Surrogate-model predictions

Formula & Theory & Remark & Work of separation W$_{sep}$ [J/m²] \\
\hline
hexagonal TaS$_2$(0001) with a Mn5Si3-type Y$_5$Si$_3$(10-10) overlayer & ML-predicted r2SCAN+rVV10 & - & 2.71 \\
tetragonal PbTiO$_3$(100) with an orthorhombic CrB(111) overlayer & ML-predicted r2SCAN+rVV10 & this method failed a lab check: work of separation & 1.49 \\
delafossite PtCoO$_2$(01-12) with a D019 Ti$_3$Al(10-10) overlayer & ML-predicted r2SCAN+rVV10 & - & 4.2 \\
rhombohedral BiI$_3$(01-12) with an orthorhombic LaRh(010) overlayer & ML-predicted r2SCAN+rVV10 & this method failed a lab check: work of separation & 1.5 \\
P4/nbm BaAl2Te4(100) on Pnma BaH2(001) & ML-predicted r2SCAN+rVV10 & - & 0.25 \\
hexagonal LaZn$_5$(11-21) with a cubic Ir(100) overlayer & ML-predicted r2SCAN+rVV10 & - & 4.51 \\
V(110) on KTaO3(110) (cubic perovskite structure) & ML-predicted r2SCAN+rVV10 & this method failed a lab check: a work of adhesion's change between two substrates & 2.29 \\
orthorhombic CaSc$_2$O$_4$(100) with a hexagonal Ta$_2$AlC(0001) overlayer & ML-predicted r2SCAN+rVV10 & this method failed a lab check: work of separation & 1.18 \\
I4/mmm NbPd3(101) on Pnma Ca2Sn(100) & ML-predicted r2SCAN+rVV10 & this method failed a lab check: work of separation & 2.12 \\
cubic Ba$_3$SnO(111) with a CrSi2-type NbGe$_2$(0001) overlayer & ML-predicted r2SCAN+rVV10 & - & 1.74 \\
cubic ScS(100) with an orthorhombic IrSi(011) overlayer & ML-predicted r2SCAN+rVV10 & - & 2.12 \\
tetragonal Co$_2$B(211) with a tetragonal VNi$_3$(001) overlayer & ML-predicted r2SCAN+rVV10 & - & 5.53 \\
P42/mnm SnO2(100) on C2/c ZrMo2O8(20-1) & ML-predicted r2SCAN+rVV10 & - & 0.82 \\
body-centered cubic Nb(110) with a hexagonal BaAg$_5$(10-10) overlayer & ML-predicted r2SCAN+rVV10 & - & 2.51 \\
CuAu(101) bonded to YAlO$_3$(010) & ML-predicted r2SCAN+rVV10 & this method failed a lab check: a work of adhesion's change between two substrates & 1.64 \\
monoclinic LaTaO$_4$(001) with a WC-type ZrTe(10-10) overlayer & ML-predicted r2SCAN+rVV10 & this method failed a lab check: work of separation & 0.45 \\
antifluorite Na$_2$Te(110) with a cubic TiN(100) overlayer & ML-predicted r2SCAN+rVV10 & this method failed a lab check: work of separation & 0.43 \\
cubic AlP(100) with a cubic PbS(110) overlayer & ML-predicted r2SCAN+rVV10 & - & 0.96 \\
hexagonal SrP(10-10) with a spinel ZnCr$_2$O$_4$(110) overlayer & ML-predicted r2SCAN+rVV10 & - & 2.03 \\
Fm-3m Au(111) on I4/mmm NbPd3(001) & ML-predicted r2SCAN+rVV10 & - & 3.38 \\
trigonal La$_2$O$_3$(01-11) with an orthorhombic ZnAs(100) overlayer & ML-predicted r2SCAN+rVV10 & - & 0.72 \\
AgMg(110) bonded to Sc-ended ScB$_2$(0001) & ML-predicted r2SCAN+rVV10 & this method has passed no lab check, and failed one on pairs that react & 2.29 \\
Pnma IrSi(101) on Fddd TiSi2(010) & ML-predicted r2SCAN+rVV10 & - & 3.13 \\
tetragonal MnO$_2$(110) with a chalcopyrite MgGeP$_2$(101) overlayer & ML-predicted r2SCAN+rVV10 & - & 1.76 \\
Os(0001) bonded to Y$_2$Si$_2$O$_7$(111) & ML-predicted r2SCAN+rVV10 & this method failed a lab check: a work of adhesion's change between two substrates & 0.95 \\
B1 NdSb(100) with a tetragonal Hf$_3$Te$_2$(001) overlayer & ML-predicted r2SCAN+rVV10 & - & 0.41 \\
hexagonal ScAl$_3$C$_3$(0001) with a TiO$_2$(110) [P4$_2$/mnm] overlayer & ML-predicted r2SCAN+rVV10 & - & 2.11 \\
InSe(0001) [P6$_3$/mmc] with an orthorhombic Cu$_2$GeTe$_3$(101) overlayer & ML-predicted r2SCAN+rVV10 & this method failed a lab check: work of separation & 0.33 \\
tetragonal BaNb$_7$O$_9$(001) with a B2 SmRh(111) overlayer & ML-predicted r2SCAN+rVV10 & - & 2.42 \\
C49 ZrSi$_2$(021) with a cubic CoAl(110) overlayer & ML-predicted r2SCAN+rVV10 & - & 3.34 \\
D0a Cu$_3$Al(100) with a body-centered cubic Mo(111) overlayer & ML-predicted r2SCAN+rVV10 & - & 3.56 \\
cubic ThN(100) with a trigonal Ti$_2$O(0001) overlayer & ML-predicted r2SCAN+rVV10 & - & 2.91 \\